| Formula | Space group | Method | Remark | Predicted electronic band gap [eV] |
|---|---|---|---|---|
| Co3 Ga2 Nd1 | Cmmm | ML-r2SCAN meta-GGA | 4f levels left out | 0.00 |
| V2CuFeNi2Al2 | P-4m2 | ML-r2SCAN meta-GGA | - | 0.00 |